Neural-network predictions for real and hypothetical materials (not first-principles results).

| compound | symmetry | theory | reflectivity (550 nm) [%] |
|---|---|---|---|
| NdCu8In3 | R3m | ML-r²SCAN | 66.6 |
| Hf₂Nb₂Pd | I4/mmm | ML-r²SCAN | 59.7 |
| ZrAl₂Zn₁₅Ga₄ | P1̄ | ML-r²SCAN | 73.6 |
| Sr₃Cu₂Ga₄ | C2/m | ML-r²SCAN | 61.5 |
| NiAg₄Ga₂ | Cmmm | ML-r²SCAN | 63.8 |
| LaMnRuSi₂ | I4̄m2 | ML-r²SCAN | 48.7 |
| Co3Rh2 | R-3m | ML-r²SCAN | 66.6 |
| CaZnP2 | I4/mmm | ML-r²SCAN | 21.7 |
| Rh₄Cu₃Sb | I4/mmm | ML-r²SCAN | 55.5 |
| YAuZnSi₂ | I4̄m2 | ML-r²SCAN | 50.2 |
| Ni₂Cu₃ | R3̄m | ML-r²SCAN | 64.7 |
| CaLa₃Y₄Se₅O₃ | R3̄m | ML-r²SCAN | 30.5 |